amorphous Si₀.₅₅Mg₀.₂₈Sr₀.₁₁B₀.₀₆O₀.₇₉N₀.₅₃ / ML-r²SCAN with HSE06's shift (remark: a learned potential made the glass; this method failed a lab check) / estimated Tauc bandgap E_g 5.0 eV
non-crystalline Si-Ta-O-N (cation ratio Si:Ta = 96:4, N/(N+O) = 0.5) / ML-r²SCAN with HSE06's shift (remark: a learned potential made the glass; this method failed a lab check) / estimated Tauc bandgap E_g 4.2 eV
amorphous GeO₂–Al₂O₃–La₂O₃ (67.5 mol% GeO₂, 19.9 mol% Al₂O₃, 12.6 mol% La₂O₃) / ML-r²SCAN with HSE06's shift (remark: a learned potential made the glass; this method failed a lab check) / estimated Tauc bandgap E_g 5.1 eV
amorphous GeO₂–Al₂O₃–La₂O₃ (56.1 mol% GeO₂, 27.3 mol% Al₂O₃, 16.5 mol% La₂O₃) / ML-r²SCAN with HSE06's shift (remark: a learned potential made the glass; this method failed a lab check) / estimated Tauc bandgap E_g 5.3 eV
amorphous HfO₂–MgO–SiO₂–Al₂O₃ (46.6 mol% HfO₂, 26.5 mol% MgO, 21.2 mol% SiO₂, 5.8 mol% Al₂O₃) / ML-r²SCAN with HSE06's shift (remark: a learned potential made the glass; this method failed a lab check) / estimated Tauc bandgap E_g 5.8 eV
amorphous Al₂O₃–HfO₂–La₂O₃–SiO₂ (26.1 mol% Al₂O₃, 49.3 mol% HfO₂, 18.8 mol% La₂O₃, 5.8 mol% SiO₂) / ML-r²SCAN with HSE06's shift (remark: a learned potential made the glass; this method failed a lab check) / estimated Tauc bandgap E_g 5.8 eV
amorphous TiO₂-HfO₂ (molar ratio 68:32) / ML-r²SCAN with HSE06's shift (remark: a learned potential made the glass; this method failed a lab check) / estimated Tauc bandgap E_g 4.1 eV
amorphous TiO₂–B₂O₃ (94.7 mol% TiO₂, 5.3 mol% B₂O₃) / ML-r²SCAN with HSE06's shift (remark: a learned potential made the glass; this method failed a lab check) / estimated Tauc bandgap E_g 4.0 eV
amorphous Si43Li41B16 oxide / ML-r²SCAN with HSE06's shift (remark: a learned potential made the glass; this method failed a lab check) / estimated Tauc bandgap E_g 6.8 eV
amorphous Y₂O₃–Ta₂O₅–SiO₂ (61.7 mol% Y₂O₃, 25.2 mol% Ta₂O₅, 13.1 mol% SiO₂) / ML-r²SCAN with HSE06's shift (remark: a learned potential made the glass; this method failed a lab check) / estimated Tauc bandgap E_g 5.2 eV
amorphous Hf₀.₅Zr₀.₄₂Al₀.₀₈O₁.₆₅N₀.₂ / ML-r²SCAN with HSE06's shift (remark: a learned potential made the glass; this method failed a lab check) / estimated Tauc bandgap E_g 4.1 eV
amorphous Ge7Ga6Se87 / ML-r²SCAN with HSE06's shift (remark: a learned potential made the glass; this method failed a lab check) / estimated Tauc bandgap E_g 1.5 eV
amorphous Ga₃₂Ge₁₅Se₄₈S₅ (at.%) / ML-r²SCAN with HSE06's shift (remark: a learned potential made the glass; this method failed a lab check) / estimated Tauc bandgap E_g 1.5 eV
amorphous ZnO–SiO₂–WO₃–GeO₂ (39 mol% ZnO, 37 mol% SiO₂, 21 mol% WO₃, 3 mol% GeO₂) / ML-r²SCAN with HSE06's shift (remark: a learned potential made the glass; this method failed a lab check) / estimated Tauc bandgap E_g 4.5 eV
amorphous Al₀.₃₄Sr₀.₃₁Hf₀.₂₄Zr₀.₁₁O₁.₀₇N₀.₃ / ML-r²SCAN with HSE06's shift (remark: a learned potential made the glass; this method failed a lab check) / estimated Tauc bandgap E_g 4.0 eV
amorphous Si73B19Ge8 oxide / ML-r²SCAN with HSE06's shift (remark: a learned potential made the glass; this method failed a lab check) / estimated Tauc bandgap E_g 6.9 eV